Estimated by a model fitted to DFT

Task: estimate the ML-estimated r²SCAN+rVV10 result for Imma BaPbO3(121) on Pnma LaYO3(100).
Answer: ideal work of separation 2.14 J m-2

Q: What does ML-estimated r²SCAN+rVV10 give for VIr3(110) grown on AgAuF4(110) (remark: this method failed a lab check: work of separation)?
A: The ideal work of separation is 2.87 J m-2.

Q: What does ML-estimated r²SCAN+rVV10 give for Co2MnSi(111) grown on CuAl(001)?
A: The ideal work of separation is 4.05 J m-2.

Task: estimate the ML-estimated r²SCAN+rVV10 result for I4/m Ti5Te4(100) on I4/mmm In(001).
Answer: ideal work of separation 0.76 J m-2

Q: What does ML-estimated r²SCAN+rVV10 give for Im-3m Li(110) on Im-3m Cs(110)?
A: The ideal work of separation is 0.36 J m-2.

Task: estimate the ML-estimated r²SCAN+rVV10 result for Gd2BiO2(101) grown on CaIn2P2(0001) (remark: this method failed a lab check: work of separation).
Answer: ideal work of separation 1.11 J m-2

Task: estimate the ML-estimated r²SCAN+rVV10 result for NiSi2(111) grown on NbSe2(0001).
Answer: ideal work of separation 0.79 J m-2

Q: What does ML-estimated r²SCAN+rVV10 give for trigonal SiO2(10-10) grown on MgTa2O6(101)?
A: The ideal work of separation is 2.33 J m-2.

Q: What does ML-estimated r²SCAN+rVV10 give for Sc2C(0001) grown on InS(010) (remark: this method failed a lab check: work of separation)?
A: The ideal work of separation is 3.3 J m-2.

Q: What does ML-estimated r²SCAN+rVV10 give for YCu5(0001) grown on NdSe(100)?
A: The ideal work of separation is 1.69 J m-2.

Q: What does ML-estimated r²SCAN+rVV10 give for Im-3m Na(111) on P-3m1 CaO2H2(0001) (remark: this method failed a lab check: work of separation)?
A: The ideal work of separation is 0.45 J m-2.

Task: estimate the ML-estimated r²SCAN+rVV10 result for ZrTe3(001) grown on orthorhombic CaSnO3(001) (remark: this method failed a lab check: work of separation).
Answer: ideal work of separation 0.4 J m-2

Q: What does ML-estimated r²SCAN+rVV10 give for LaGaO3(001) grown on KAuO2(001)?
A: The ideal work of separation is 0.33 J m-2.

Task: estimate the ML-estimated r²SCAN+rVV10 result for YAg(111) grown on ZrH2(101).
Answer: ideal work of separation 1.75 J m-2

Q: What does ML-estimated r²SCAN+rVV10 give for I41/amd WB(001) on Fm-3m CoSi2(111)?
A: The ideal work of separation is 3.51 J m-2.

Task: estimate the ML-estimated r²SCAN+rVV10 result for TmIn3(100) grown on AgInSe2(101) (remark: this method failed a lab check: work of separation).
Answer: ideal work of separation 1.39 J m-2

Q: What does ML-estimated r²SCAN+rVV10 give for Bi2O2S(110) grown on RbLaS2(0001)?
A: The ideal work of separation is 0.27 J m-2.

Q: What does ML-estimated r²SCAN+rVV10 give for Al3Sc(111)/tungsten carbide-structured MoC(10−11) (remark: this method has passed no lab check, and failed one on pairs that react)?
A: The ideal work of separation is 3.35 J m-2.

Q: What does ML-estimated r²SCAN+rVV10 give for Re(10-11) grown on Cu2GeTe3(010)?
A: The ideal work of separation is 2.47 J m-2.

Q: What does ML-estimated r²SCAN+rVV10 give for SrIn2O4(001) grown on TlBr(110)?
A: The ideal work of separation is 0.8 J m-2.

Q: What does ML-estimated r²SCAN+rVV10 give for P4/mmm SrNb4O6(001) on P41212 TeO2(101) (remark: this method failed a lab check: work of separation)?
A: The ideal work of separation is 1.47 J m-2.

Q: What does ML-estimated r²SCAN+rVV10 give for Dy(0001) grown on NdCd(111)?
A: The ideal work of separation is 2.15 J m-2.

Q: What does ML-estimated r²SCAN+rVV10 give for Pt3Sn(111)/Hf-terminated aluminium diboride-structured HfB2(0001) (remark: this method has passed no lab check, and failed one on pairs that react)?
A: The ideal work of separation is 5.07 J m-2.

Q: What does ML-estimated r²SCAN+rVV10 give for Ir3Ge7(110) grown on ZrH2(101)?
A: The ideal work of separation is 2.1 J m-2.

Q: What does ML-estimated r²SCAN+rVV10 give for Ni(100) grown on ZrC(100)?
A: The ideal work of separation is 3.11 J m-2.

Task: estimate the ML-estimated r²SCAN+rVV10 result for Re(0001)/aluminium diboride-structured ScB2(10−11) (remark: this method has passed no lab check, and failed one on pairs that react).
Answer: ideal work of separation 3.89 J m-2

Q: What does ML-estimated r²SCAN+rVV10 give for RuAl(110) grown on V2C(010)?
A: The ideal work of separation is 4.51 J m-2.

Task: estimate the ML-estimated r²SCAN+rVV10 result for PrHg(111) grown on TaSi2(10-10).
Answer: ideal work of separation 2.71 J m-2

Task: estimate the ML-estimated r²SCAN+rVV10 result for ScGe(010) grown on cubic CdS(110) (remark: this method failed a lab check: work of separation).
Answer: ideal work of separation 1.29 J m-2

Q: What does ML-estimated r²SCAN+rVV10 give for LiPb(10-11) grown on K2PtCl4(201) (remark: this method failed a lab check: work of separation)?
A: The ideal work of separation is 0.66 J m-2.

Task: estimate the ML-estimated r²SCAN+rVV10 result for CuInS2(110) grown on HfSe3(101).
Answer: ideal work of separation 0.44 J m-2

Q: What does ML-estimated r²SCAN+rVV10 give for I4/mcm Co2B(101) on P4/nmm InBi(001)?
A: The ideal work of separation is 1.9 J m-2.